Output of a DFT surrogate for possibly hypothetical materials

We ran ML-DFT (r2SCAN) on GaZr2 (P63/mmc) (remark: probably metallic, and in good metals electrons carry most of the heat) and found that its amorphous limit of the lattice thermal conductivity is 0.81 W m-1 K-1.
When Ac3NPb (Pm-3m) is calculated with ML-r2SCAN+rVV10, the spin-orbit-corrected formation energy per atom is -0.9 eV/atom.
When SrYSe2Cl (P4/nmm) is calculated with ML-r2SCAN+rVV10, the density of states effective mass for electrons is 0.8 mₑ.
When CInTa (P2/m) is calculated with ML-DFT (r2SCAN), the average acoustic velocity is 2.7 km/s.
When a substitutional Sn impurity at the Bi site in BiO3Y (Pnma) (at the chemical potential limit most favorable to the defect) is calculated with ML-r2SCAN with HSE06 band edges (remark: further charges may be stable), the defect formation energy of the +1 charge state for EF at the valence band edge is -0.4 eV.
When CuTiZr (P4/mmm) is calculated with ML-DFT (r2SCAN), the spectral extent of optical hyperbolicity is 0.00 eV.
When the (01-12) surface plane of 1:2 ordered perovskite Ba3CaO9Ta2 is calculated with ML-DFT (r2SCAN), the predicted electronic band gap of the surface is 3.8 eV.
When Bi2La4O9 (P1) is calculated with ML-DFT (r2SCAN), the phonon contribution to the Helmholtz free energy (T = 50 K) is 47 meV/atom.
We ran ML-r2SCAN+rVV10 on PSbSeSn (R3m) and found that its net magnetic moment μ is 0.00 μB/atom.
We ran ML-r2SCAN+rVV10 shifted to the HSE06 gap on RbP15 (P-1) and found that its Δn(λ → ∞) is 0.3.
We ran ML-r2SCAN+rVV10 on HIn2La6N (Fm-3m) and found that its reflectance at the dip minimum is 50 %.
When CoHf2RhSn4 (Amm2) is calculated with ML-DFT (r2SCAN), the Fermi-surface rms average of vF is 3.5 ×10⁵ m/s.
We ran ML-DFT (r2SCAN) on NO (Pm-3m) and found that its cV(298 K) is 1.1 J/(g K).
We ran ML-DFT (r2SCAN) on CaNi14Pt (Amm2) and found that its Fermi-surface rms average of vF is 2.7 ×10⁵ m/s.
We ran ML-r2SCAN+SOC on C13H12Cl2N4OPb (P-1) and found that its r2SCAN Eg w/ SOC is 2.5 eV.
We ran ML-DFT (r2SCAN) on Cu2Ru2V (R-3m) and found that its longitudinal speed of sound is 5.8 km/s.